RbLiMnSe2 (I-4m2) by ML-r²SCAN+rVV10 → lead of parallel spins over the best other order -131 meV per magnetic atom
ZrHfMn14 (P1) by ML-r²SCAN → interband ε2 (3 eV) 15.3
Ga₆WFe₅ (No. 71) by ML-r²SCAN → resistivity times mean free path along worst axis 42.1 ×10⁻¹⁶ Ω m²
amorphous Hf58Al21Nb17Si4 oxide by ML-r²SCAN+rVV10 (remark: a learned potential made the glass) → mean bond length 2.025 Å
Zr₃Ti₉Sn₂N₂ (No. 139) by ML-r²SCAN → daylight through a 10 nm film 24.7 %
BaV₈O₁₆ (No. 2) by ML-r²SCAN+U shifted to the HSE06 gap → onset of direct absorption at 10 per μm 1.58 eV
CuMgHf2O6 (P-1) by ML-r²SCAN → elastic constant (C12) 125 GPa
BeSc₂SiO₆ (No. 14) by ML-r²SCAN → highest polar longitudinal frequency 952 cm-1
Co₉IrRu₉ (No. 148) by ML-r²SCAN → largest atomic moment 1.99 μB
Sc7Ir2Se2 (Imm2) by ML-r²SCAN → reflectance (dip in reflectance) 33.8 %
RhYS₃ (No. 33) by ML-r²SCAN → largest longitudinal g 31 mV m/N
Sr2ZrRh4Ge3 (P-4m2) by ML-r²SCAN → Young's modulus 119 GPa
Ta₁₂Nb₂Zn₃Ga₈Fe₆ (No. 38) by ML-r²SCAN → transverse sound speed 2.79 km/s
ruthenium ditelluride (No. 194), Te vacancy (V_Te), in the growth environment that most promotes this defect by ML-r²SCAN+rVV10 with HSE06 band edges (remark: further charges may be stable) → formation energy with Fermi level at valence band top (charge -1) 3.40 eV
LaAs4 (P41212) by ML-r²SCAN → mean longitudinal polar phonon 17.0 meV
Ba₂Au₈Ge (No. 71) by ML-r²SCAN → highest plasma frequency 4.63 eV
Cs₂Pu₂O₇ (No. 15) by ML-r²SCAN → hole density of states mass 4.4 m_e
CoRhAl₂ (No. 123) by ML-r²SCAN → unscreened plasma energy of free electrons 4.22 eV
CaInGa₄ (No. 65) by ML-r²SCAN → interband ε2 (3 eV) 11.7
Rb₂Y₃BO₄N₂ (No. 194) by ML-r²SCAN + spin-orbit coupling → r2SCAN gap with the coupling 2.91 eV
Y₃NiAs₃PtRh₄ (No. 187) by ML-r²SCAN → daylight through a 10 nm film 27.3 %
TaVRh₂ (No. 123) by ML-r²SCAN → reflectance (550 nm) 58.3 %
Ti₂V₄GaFe₁₀ (No. 55) by ML-r²SCAN → colour CIELAB (L*) 78.4
Ti2ZnSi2 (P4/mbm) by ML-r²SCAN → interband ε2 (2 eV) 20.4